compound; symmetry; case; functional; formation energy [eV]
Mg2PtIr2Ga; Cmcm; neutral Mg vacancy, Mg-rich; ML-r2SCAN meta-GGA; 2.71
SrTa4O11; P6322, #182; neutral oxygen vacancy, O-rich growth conditions; ML-HSE06 hybrid DFT; 5.39
Zn4Cu2Sc2O9; Pmmm, #47; neutral oxygen vacancy, O-rich growth conditions; ML-r2SCAN meta-GGA; 2.65
NaIn3F10; Pmma, #51; neutral fluorine vacancy, F-rich growth conditions; ML-r2SCAN meta-GGA; 4.72
Mg4BiSb3Pt4; F-43m, #216; neutral antimony vacancy, Sb-rich growth conditions; ML-r2SCAN meta-GGA; 2.50
AgHgBeInTe4; I-4, #82; neutral tellurium vacancy, Te-rich growth conditions; ML-r2SCAN meta-GGA; 1.86
LaPt4In2; I4/mmm, #139; neutral indium vacancy, In-rich growth conditions; ML-r2SCAN meta-GGA; 1.71
Ir5ZnGa2B2; P4/mbm, #127; neutral gallium vacancy, Ga-rich growth conditions; ML-r2SCAN meta-GGA; 0.78
Sr2ScRuO6; C2/m, #12; neutral oxygen vacancy, O-rich growth conditions; ML-r2SCAN meta-GGA; 4.05
SrC2Ge3; Pcca, #54; neutral germanium vacancy, Ge-rich growth conditions; ML-r²SCAN+rVV10; 1.94
Ni5HfO4(AlO3)2; Pnma, #62; neutral oxygen vacancy, O-rich growth conditions; ML-r²SCAN+U; 5.29
Mn7PbSe16; P-6m2, #187; neutral manganese vacancy, Mn-rich growth conditions; ML-r²SCAN+rVV10; 3.26